Neural-network predictions for materials that may not exist.

| compound | method | remark | conduction-band offset (KTa0.25Nb0.75O3 minus PbTiO3) [eV] |
|---|---|---|---|
| PbTiO3/KTa0.25Nb0.75O3 on AgNbO3(001) | an ML model of a dielectric-dependent hybrid with spin–orbit coupling | this method failed a lab check | -0.49 |